Estimates, from a fitted model

ML-estimated heat of formation [eV/atom]
GaSb2S4Cl: -0.58
In4GeO4: -1.4
Sr2NbAlAs2O11: -2.6
Bi2S2.1Te0.9: -0.27
zinc sulfide (Zn3S): -0.37
KEuCl4: -2.4
Cu4Ir intermetallic: 0.03
Y2CBrN3: -1.5
InSiI7: -0.49
thulium phosphide (TmP): -1.7
Cs10F19Tb3: -3.5
P4Ir3 [Pnma]: -0.71
SbOF3: -2.1
BCo2Ti: -0.58
Cs2Se: -1.3
Gd2FeO4: -3.1
Ge0.71Zr0.29O2: -2.5
Na4GeS4 [P-1]: -1.2
BaGa intermetallic [Cmcm]: -0.44
CeV2 intermetallic: 0.02
LuCu7 intermetallic: -0.16
manganese iron nitride (Mn5.1Fe0.9N5.4): -0.39
NF3: -0.56
cobalt phosphide (Co3P): -0.40